Values estimated by a neural network for materials that may not exist (not calculations):

According to ML-DFT (r2SCAN), the (001) surface of K2Ba2OTe2 [I4/mmm] has an ionization potential of 3.7 eV.
At the ML-r2SCAN+rVV10 level, the (10-10) surface of SrZnOSe [P63mc] shows an ionization potential of 5.1 eV.
According to ML-DFT (r2SCAN), a SrTiO3(100) slab [Pnma] has an ionization potential of 6.4 eV.
At the ML-DFT (r2SCAN) level, a Tl5SrTiVS8(001) slab [P2_12_12] shows an ionization potential of 5.7 eV.
At the ML-r2SCAN+rVV10 level, a C2H6ClN5O4(001) slab [P-1] shows an ionization potential of 7.0 eV.
According to ML-r2SCAN+D4, a Na2ZnSn3I10(101) slab [Cmcm] has an ionization potential of 5.9 eV.
At the ML-r2SCAN+rVV10 level, a C2H8BrN(010) slab [C2/c] shows an ionization potential of 6.4 eV.
At the ML-DFT (r2SCAN) level, a Li3YGa2O6(0001) slab [P-31m] shows an ionization potential of 5.1 eV.